According to ML-DFT-r2SCAN, Y12Al3Cu3Ni2Ag4 (space group I212121) has a shear modulus of elasticity of 29.7 GPa. According to ML-DFT-r2SCAN, a (131)-oriented surface of Sn<sub>2</sub>Ag<sub>3</sub> (space group Cmce, #64) has an electron work function of 4.33 eV.